Machine-learning estimates, not calculations

With ML-estimated DFT-HSE06, we obtain for a vacancy–K defect pair (V_Zr–K_i) in monoclinic ZrHfO4 (Pc) (an ordered alloy) (remark: shallow levels aren't counted) a (0/-) level relative to the valence band maximum of 1.47 eV.
With ML-predicted DFT-HSE06, we obtain for a S–Si defect pair (SO–SiLa) in rhombohedral AlLaO3 (R-3c) (remark: shallow levels aren't counted) a (+/-) level relative to the valence band maximum of 4.68 eV.
With ML-DFT-HSE06, we obtain for a Lu–Ga defect pair (Lu_Ga–Ga_i) in GaN (remark: shallow levels aren't counted) a (3+/+) level relative to the valence band maximum of 2.31 eV.
Calculations on a Si–Ta defect pair (SiO–TaHf) in monoclinic HfO2 with surrogate DFT-HSE06 (remark: shallow levels aren't counted) yield a (7+/5+) level relative to the valence band maximum of 1.72 eV.
Calculations on a Cd–Zn defect pair (CdGa–ZnGa) in GaAs with ML-DFT-HSE06 (remark: shallow levels aren't counted) yield a (-/2-) level relative to the valence band maximum of 0.27 eV.
Calculations on a Cr–H defect pair (Cr_i–H_i) in beta-Si3N4 (P63/m) with surrogate DFT-HSE06 (remark: shallow levels aren't counted) yield a (2+/+) level relative to the valence band maximum of 1.73 eV.
Calculations on a Be–Cr defect pair (BeGe–CrGe) in zinc blende SiGe (an ordered alloy) with estimated DFT-HSE06 (remark: shallow levels aren't counted) yield a (0/2-) level relative to the valence band maximum of 0.59 eV.
Calculations on a Re–S defect pair (ReAl–SN) in AlN with surrogate DFT-HSE06 (remark: shallow levels aren't counted) yield a (4+/3+) level relative to the valence band maximum of 0.1 eV.
Calculations on a N–O defect pair (N_O–O_i) in alpha-quartz SiO2 with ML-DFT-HSE06 (remark: shallow levels aren't counted) yield a (2+/+) level relative to the valence band maximum of 0.43 eV.
Calculations on the Bi–vacancy pair (BiC–VC) in diamond (C) with ML-DFT-HSE06 (remark: shallow levels aren't counted) yield a (+/0) level relative to the valence band maximum of 1.08 eV.
Calculations on a Se–vacancy defect pair (SeO–VSi) in zircon (ZrSiO4) with surrogate DFT-HSE06 (remark: shallow levels aren't counted) yield a (2-/4-) level relative to the valence band maximum of 3.99 eV.
With ML-estimated DFT-HSE06, we obtain for a P–H defect pair (P_Si–H_i) in Si (remark: shallow levels aren't counted) a (2+/0) level relative to the valence band maximum of 0.08 eV.